# Approximate values from a learned model for known or invented materials

Compound	Symmetry	Method	Imaginary relative permittivity (2nk) at 633 nm
Co₈Fe₆ZnV₄	Aem2	ML-r²SCAN	33.6
Y3Mg3NbSn2	P-62m	ML-r²SCAN	18.6
Pt₈Sr₂P	Amm2	ML-r²SCAN	23.3
TaV6Ti5	P42/mcm	ML-r²SCAN	18.2